A fitted model's guesses.

(105)-oriented tetragonal Sc2BO2 surface (I4/mmm, tetragonal) | ML-r²SCAN | r2SCAN-calculated hydrogen adsorption energy ΔE_H: -0.80 eV